Approximate values: calculated results with some random noise added.

The approximate DFT (r2SCAN) number for the [1 0 0] migration barrier of diffusion of interstitial Mo in tin(IV) oxide (P4₂/mnm, no. 136, rutile, q = +3, unpaired electrons: 3) (remark: At the lowest form or the saddle a carrier is only weakly bound, and spreads over much of the supercell; If the spin changes on the way, to 1 unpaired electrons, the barrier in r2SCAN could be as low as 1.38 eV; If the spin changes on the way, to 1 unpaired electrons, the barrier in HSE06 could be as low as 1.51 eV) is 1.84 eV.
The approximate hybrid DFT (HSE06) data give the [0 0 1] migration barrier for Zr migration by the interstitial mechanism in Si2N2O (Cmc21, orthorhombic, charge +2, unpaired electrons: 2) as about 1.6 eV.
The approximate DFT (r2SCAN) upper bound on the 3D migration barrier for diffusion of interstitial Si in gallium mononitride (P6₃mc, no. 186, wurtzite, q = +2) (remark: In r2SCAN a form with the displaced host atom further from the guest, or the host further rearranged, lies up to 0.3 eV below the lowest compact form) is about 1.96 eV.
The band offset CBM(InP) − CBM(MgS₀.₂₅Se₀.₆₈₇₅Te₀.₀₆₂₅) obtained with approximate HSE06 with spin–orbit coupling for the MgS₀.₂₅Se₀.₆₈₇₅Te₀.₀₆₂₅/InP interface on a (110) InP substrate (remark: this method failed a lab check: barrier for electrons) is about -0.8 eV.
If approximate DFT (r2SCAN) is used for a substitutional Zn impurity (Ge or Si site) at the Si₀.₇₅Ge₀.₂₅-on-Si(001) interface (incorporated dose: 1.69x10^14 at/cm2) (remark: the alloy is an ordered stand-in), the resulting dopant energy at the interface relative to that in bulk Si₀.₇₅Ge₀.₂₅ is 0.06 eV.
[approximate DFT (r2SCAN)] The Gibbs free energy of grain boundary segregation for Li in Al at 800 K is -0.16 eV.
With approximate DFT (r2SCAN), the segregation energy at the most favourable site for Ta in Rh at 550 K is -0.3 eV.
Based on approximate HSE06 with spin–orbit coupling, the band offset VBM(AlAs₀.₄₃₇₅P₀.₅₆₂₅) − VBM(GaAs₀.₃₁₂₅P₀.₆₈₇₅) for AlAs0.4375P0.5625/GaAs0.3125P0.6875 on GaP(001) is estimated at about -0.54 eV.
According to approximate r2SCAN (VASP, unrelaxed, k points: 4), the segregation energy relative to the bulk for P_Si at the a-Ti₀.₆₂(Si,Ge)0.38/Si₀.₅Ge₀.₅ contact (sample 1, plane 4, site 1, neighbours: 2 Ge, 2 Si) equals -0.3 eV.
